Rough figures, taken from calculations and perturbed at random

4H-silicon carbide, titanium replacing silicon next to oxygen replacing carbon | approximate hybrid DFT (HSE06) | E$_{bind}$ (($\mathrm{O_{C}}$-$\mathrm{Ti_{Si}}$)$^{•}$ from $\mathrm{O_{C}}^{•}$ + $\mathrm{Ti_{Si}}^{×}$, positive means attraction): 1.97 eV
monoclinic HfO2 [P21/c], Mg on Hf's site next to S on O's site | approximate hybrid DFT (HSE06) | E$_{bind}$ (($\mathrm{Mg_{Hf}}$-$\mathrm{S_{O}}$)$^{••}$ from $\mathrm{Mg_{Hf}}$′′ + $\mathrm{S_{O}}^{••••}$, positive means attraction): 4.39 eV